Rough figures, taken from calculations and perturbed at random

Calculations on a nearest-neighbor S_O–Si_Hf pair in baddeleyite-type hafnium(IV) oxide with approximate hybrid DFT (HSE06) (remark: some electrons of S_O–Si_Hf(-2) may be the host's own; a level of S_O–Si_Hf may be missing) yield a (0/2−) charge transition level above the VBM of 5.53 eV.

Calculations on a nearest-neighbor Sr_Zr–Ta_Zr pair in m-zirconium(IV) oxide with approximate hybrid DFT (HSE06) (remark: the host may rearrange around Sr_Zr–Ta_Zr(+1)) yield a (+/−) charge transition level above the VBM of 0.96 eV.

Calculations on a nearest-neighbor Ga_Al–V_Al pair in θ-aluminum(III) oxide (C2/m, monoclinic) with approximate hybrid DFT (HSE06) yield a (−/2−) charge transition level above the VBM of 1.84 eV.

With approximate hybrid DFT (HSE06), we obtain for a nearest-neighbor Ge_In–N_O pair in bixbyite diindium trioxide (remark: the host may rearrange around Ge_In–N_O(+5); Ge_In–N_O(+5) may not be converged) a (5+/3+) charge transition level above the VBM of 0.25 eV.

With approximate hybrid DFT (HSE06), we obtain for Ta migration by the interstitial mechanism in ZnS (F-43m) (zinc-blende, charge +2, unpaired electrons: 3) (remark: If the spin changes on the way, to 1 unpaired electrons, the barrier in r2SCAN could be as low as 1.21 eV; If the spin changes on the way, to 1 unpaired electrons, the barrier in HSE06 could be as low as 1.48 eV) a migration barrier in all three dimensions of 1.81 eV.

Calculations on a nearest-neighbor Si_In–H_i pair in InP (indium monophosphide) with approximate hybrid DFT (HSE06) yield a (2+/0) charge transition level below the CBM of 0.18 eV.

With approximate hybrid DFT (HSE06), we obtain for a nearest-neighbor As_Si–Hf_Si pair in alpha-quartz silicon(IV) oxide (P3_221, trigonal) (remark: As_Si–Hf_Si(-1) has rearranged away from the named sites; the host may rearrange around As_Si–Hf_Si(-1)) a complex binding energy (positive if bound) for (As_Si–Hf_Si)^- from As_Si^- + Hf_Si^0 of 1.45 eV.

With approximate hybrid DFT (HSE06), we obtain for a nearest-neighbor H_i–N_i pair in AlN (aluminium nitride) a (2+/+) charge transition level above the VBM of 1.22 eV.